Machine-learning estimates, not calculations

c-Si, interstitial Li adjacent to interstitial Cr by ML-HSE06 hybrid DFT (remark: shallow levels aren't counted) => transition level above valence band (+2/+1) 0.63 eV
cubic Y3Al5O12 (space group Ia-3d, cubic), interstitial W diffusion, garnet, doubly positive by surrogate r2SCAN meta-GGA => migration barrier 1.33 eV
wurtzite GaN (space group P63mc, hexagonal), interstitial K adjacent to Si at the Ga position by estimated HSE06 hybrid DFT => binding energy (positive if they attract) (Si_Ga(+1) + K_i(+1) → Si_Ga–K_i(+2)) -0.46 eV
beta-Ga2O3, Sn at the Ga position adjacent to Mo at the Ga position by ML-HSE06 hybrid DFT (remark: shallow levels aren't counted) => transition level above valence band (+2/+1) 2.8 eV
m-HfO2, Mo at the Hf position adjacent to Ca at the Hf position by ML-predicted HSE06 hybrid DFT (remark: shallow levels aren't counted) => transition level above valence band (+3/+2) 0.14 eV
monoclinic Al2O3 (space group C2/m, monoclinic), interstitial Ru diffusion, θ-phase, triply positive by ML-predicted r2SCAN meta-GGA => migration barrier 1.48 eV
2H-MoS2 (space group P63/mmc), interstitial H next to interstitial Li by estimated HSE06 hybrid DFT => binding energy (positive if they attract) (H_i(+1) + Li_i(+1) → H_i–Li_i(+2)) -0.33 eV
4H-SiC (space group P63mc), Al on Si's site next to Sn on C's site by ML-predicted HSE06 hybrid DFT (remark: shallow levels aren't counted) => transition level below conduction band (0/-1) 1.52 eV
wurtzite BeO (space group P63mc), interstitial Co next to interstitial H by ML-HSE06 hybrid DFT => binding energy (positive if they attract) (Fermi level at the valence band's top) -1.96 eV
hexagonal ZnO (space group P63mc, hexagonal), interstitial Br diffusion, wurtzite, triply positive by surrogate HSE06 hybrid DFT => migration barrier 1.05 eV
3C-GaP, Zr at the Ga position adjacent to Zn at the Ga position by estimated HSE06 hybrid DFT => binding energy (positive if they attract) (Zn_Ga(-1) + Zr_Ga(+1) → Zn_Ga–Zr_Ga(0)) 0.43 eV
tetragonal ZrO2 (space group P42/nmc, tetragonal), interstitial Ni diffusion, tetragonal, net charge 0 by surrogate HSE06 hybrid DFT => migration barrier 1.01 eV
cubic CdTe (space group F-43m, cubic), interstitial Ru diffusion, zinc-blende, singly positive by ML-predicted r2SCAN meta-GGA => migration barrier 0.53 eV
cubic MgO (space group Fm-3m, cubic), Fe at the Mg position adjacent to Ca at the Mg position by ML-estimated HSE06 hybrid DFT => binding energy (positive if they attract) (Ca_Mg(0) + Fe_Mg(-1) → Ca_Mg–Fe_Mg(-1)) 0.12 eV
monoclinic HfZrO4 (space group Pc, monoclinic), interstitial H adjacent to As at the Zr position, long-range-ordered alloy by surrogate HSE06 hybrid DFT => binding energy (positive if they attract) (As_Zr(+1) + H_i(+1) → As_Zr–H_i(+2)) 0.28 eV
wurtzite AlN (space group P63mc, hexagonal), interstitial H adjacent to interstitial Cr by ML-HSE06 hybrid DFT => binding energy (positive if they attract) (Cr_i(0) + H_i(+1) → Cr_i–H_i(+1)) 1.8 eV